Calculated results with some random noise added

According to approximate HSE06, a complex of an Al_Si substitution and a Ti_Si substitution in 4H-SiC has a binding energy for Al_Si(-1) + Ti_Si(0) → Al_Si–Ti_Si(-1) of -0.43 eV.
At the approximate HSE06 level, a nearest-neighbor pair of Se replacing a Si atom and an As_Si substitution in silicon shows a charge-neutral pair binding energy of 0.88 eV.
At the approximate HSE06 level, the interstitial La atom in charge state +3 in GeO2 (P3121) (α-quartz) shows a diffusion barrier (along [0 0 1]) of 0.35 eV.
At the approximate HSE06 level, the Ti_Hf substitutional defect and F at a site normally held by O side by side in HfO2 (Pca21) shows an energy gain upon F_O(+1) + Ti_Hf(-2) → F_O–Ti_Hf(-1) of 0.52 eV.